a-Bi$_{22}$Si$_{25}$Te$_{53}$ (at.%) | ML-r2SCAN with HSE06's shift (remark: a learned potential made the glass; this method failed a lab check) | estimated Tauc gap energy E$_{T}$ 0.99 eV
a-Ga$_{28}$Ge$_{26}$Se$_{10}$S$_{36}$ (at.%) | ML-r2SCAN+D3 (remark: a learned potential made the glass) | estimated bandgap energy with band tails omitted 1.76 eV
ordered CaTe$_{0.5}$S$_{0.5}$ (R3m, rhombohedral) | ML-r2SCAN+rVV10 | κ$_{L}$ (avg., isotopically pure, 300 K, r2SCAN-BTE) 2.73 W/mK
BaCoLa$_{2}$(0001) (P$\bar{3}$m1, trigonal) | ML-r2SCAN | work function 2.54 eV